| crystal | space group | system | theory | remark | result |
|---|---|---|---|---|---|
| Ni alloyed with Zn (T = 750 K) | - | - | ML-r2SCAN meta-GGA | - | free energy of grain boundary segregation -0.17 eV |
| O in Cu at 750 K | - | - | ML-r2SCAN meta-GGA | - | free energy of grain boundary segregation -0.81 eV |
| Ag(001) on LaB6(111) (calcium hexaboride structure) | - | - | ML-r2SCAN+rVV10 | this method failed a lab check | ideal work of separation 1.38 J m-2 |
| LaPtAl2 | Fm-3m | (111) surface | ML-DFT (PBEsol) | - | surface energy 0.85 J m-2 |